These notes report only estimates from a machine-learned model of what the named methods would give, not calculations or measurements. Some random noise has been added.

The short answer is that the surrogate HSE06 capture energy (drop in energy on adding one neutral interstitial to the neutral cluster) for the complex formed when N at an interstitial site joins a dopant-vacancy complex of composition Ge3V in silicon is 3.1 eV.
The table lists the surrogate r2SCAN energy of segregation (dopant at the optimal interface site minus dopant in the semiconductor) for a single C atom replacing Si at the interface between Ca and SiGe(001) (remark: an idealized interface) as 0.17 eV.
Using surrogate HSE06, we find that the pair binding strength (energy by which the neutral pair lies below its separate neutral constituents) for one Pd atom in an interstitial position next to the Si_La substitutional defect in rhombohedral LaAlO3 is 4.26 eV.
For the work of separation after relaxation of In(101) on Nb-ended aluminium diboride-type NbB2(0001) with 4.0 atoms of F per square nanometre trapped beneath the film (remark: this method has passed no lab check, and failed one on pairs that react), surrogate r2SCAN+rVV10 yields 2.29 J/m².
As for SiGe (F-43m) with a single Na atom replacing Si sitting right next to Nb at a site normally held by Ge, the association energy (energy released on pairing, with all species neutral) with surrogate HSE06 comes out at 2.8 eV.
Going by surrogate r2SCAN, the segregation energy per atom (most stable interface position minus a position inside the semiconductor) for an extra Pt atom between lattice sites at the plane of contact between amorphous PrYO3 and Ge(001) (remark: an idealized interface; a learned potential made the glass) should be -1.7 eV.
In the case of one Ag atom in place of a host Si atom adjacent to the C monovacancy in 3C-SiC, the neutral-pair binding energy from surrogate HSE06 is about 4.81 eV.
We consider an interstitial Zn atom added to a vacant site bordered by two P in substitutional positions in Si (Fd-3m) (remark: all defects neutral), for which the surrogate HSE06 stepwise interstitial binding energy is 4.8 eV.
Going by surrogate r2SCAN+rVV10, the relaxed film-substrate work of separation for a film of Nb(110) on Pb-ended tetragonal perovskite-type PbTiO3(100) with F at 12.2 atoms per nm² at the interface (remark: this method failed a lab check: a work of adhesion's change between two substrates) should be 0.35 J/m2.
Turning to Hf substituting for B and the Y_B substitutional defect side by side in bulk hexagonal BN (remark: all defects neutral), the surrogate HSE06 binding energy amounts to about 1.2 eV.
As for zinc-blende BAs with the O-on-As substitution sitting right next to the Sc-on-B substitution, the complex binding energy (sum of the two neutral formation energies minus that of the neutral pair) with surrogate HSE06 comes out at 3.28 eV.
Going by surrogate r2SCAN, the bulk-to-interface transfer energy (dopant energy at the best interface site minus that in the semiconductor) for an extra N atom between lattice sites at an interface site in the YSi/SiGe(001) stack (remark: an idealized interface) should be -2.7 eV.
The entry for a pair of adjacent defects in zinc-blende ZnTe comprising the H_i defect and a single S interstitial records the surrogate HSE06 neutral-pair binding energy as about 2.5 eV.
